Rough figures, taken from calculations and perturbed at random

With approximate HSE06, we obtain for Zn on Ga's site next to interstitial H in β-Ga2O3 a reaction energy gain for Zn_Ga(0) + H_i(+1) → Zn_Ga–H_i(+1) of 0.71 eV. Calculations on a complex of C replacing an O atom and Ta at a Hf site in baddeleyite-type HfO2 with approximate HSE06 yield a binding energy (attraction positive) for C_O(+2) + Ta_Hf(+1) → C_O–Ta_Hf(+3) of -0.02 eV. With approximate HSE06, we obtain for the O_i defect as a nearest neighbour of a single Al atom replacing Ga in InGaZnO4 (P2/m) (an ordered alloy) a complex binding energy, Al_Ga(0) + O_i(0) → Al_Ga–O_i(0) of 0.24 eV. With approximate HSE06, we obtain for a nearest-neighbor pair of a titanium atom occupying a silicon site and a Mg_Si substitution in 4H-SiC an association energy for Mg_Si(0) + Ti_Si(0) → Mg_Si–Ti_Si(0) of 0.26 eV. Calculations on Y substituting for Al next to the Ge-on-Al substitution in wurtzite AlN with approximate HSE06 (remark: the host may rearrange around Ge_Al–Y_Al(-1)) yield a binding energy (positive if they attract) (Ge_Al(-1) + Y_Al(0) → Ge_Al–Y_Al(-1)) of -0.06 eV. With approximate HSE06, we obtain for the Pt_Si-C_i pair in silicon (remark: Pt_Si–C_i(0) can rearrange into a lower defect; the host may rearrange around Pt_Si–C_i(0); Pt_Si–C_i can rearrange into a lower defect) a pair binding energy at total charge 0 of 1.25 eV. Calculations on the nearest-neighbour configuration of a single Ge atom replacing Al and substitutional N on the O site in sapphire (Al2O3) with approximate HSE06 (remark: some electrons of Ge_Al(-3) may be the host's own) yield a complex binding energy with E_F at the conduction band's bottom of -1.13 eV.